A fitted model's guesses for materials that may not exist (not calculations)

We ran ML-r2SCAN+rVV10 on LaInSe3 (P21/c) and found that its Young's modulus is 56 GPa.
When BaTiS2O (I41/amd) is calculated with ML-r2SCAN meta-GGA, the vibrational free energy (600 K) is -122 meV/atom.
When ZrNiGa (P-62m) is calculated with ML-r2SCAN meta-GGA, the magnetic moment is 0.000 μB per atom.
When TiNb2Al (Ama2) is calculated with ML-r2SCAN meta-GGA, the permittivity at 633 nm (ε1) is -3.0.
We ran ML-r2SCAN meta-GGA on BaSSeSn (#63) and found that its r2SCAN gap without the coupling is 0.76 eV.
When BiFrO8S2 (#148) is calculated with ML-r2SCAN meta-GGA, the hole mass (in the ab plane) is 7.7 m_e.
We ran ML-DD-RSH-CAM on a Pm dopant on a Ca site in ilmenite-type CaO3Sn (remark: further charges may be stable; 4f levels left out) and found that its transition level below conduction band (+1/0) is 0.47 eV.
We ran ML-r2SCAN meta-GGA on Pt2PdIn4 (I4/mmm) and found that its interband ε2 (2 eV) is 10.0.
We ran ML-r2SCAN with spin–orbit coupling on Zn(AsH3)HfO3 (Pna21) and found that its valence spin splitting is 1.61 meV.
When BaRhZn4 (Cmcm) is calculated with ML-r2SCAN meta-GGA, the daylight through a 10 nm film is 29.8 %.
We ran ML-r2SCAN meta-GGA on Y4RhIn3 (Pca21) and found that its magnetic moment is 0.003 μB per atom.
When ordered Mg0.25Cd0.75Te0.9375Se0.0625 (#8) is calculated with ML-HSEsol, the predicted band gap with spin-orbit coupling is 1.66 eV.
We ran ML-r2SCAN+U shifted to the HSE06 gap on NiSi(BO3)2 (R-3) and found that its refractive index at 589 nm (along c) is 1.74.
We ran ML-r2SCAN+rVV10 on AuO6S3Sb5 (#12) (T = 300 K) and found that its four phonon percent of heat carrying phonons scattering is 18.1.
When AcCu2N4P (#1) is calculated with ML-r2SCAN shifted to the HSE06 gap, the refractive index at 589 nm is 2.89.
We ran ML-r2SCAN+rVV10 on Pt3Sn (111)/Al-terminated 211 MAX-structured Ti2AlC (0001) (remark: this method failed a lab check) and found that its work of adhesion (at most twice the metal's surface energy) is 3.44 J/m².